ML estimates for known or invented materials

We ran ML-HSE on CuFe2O2P2Sr (#129) and found that its estimated band gap is 0.0 eV.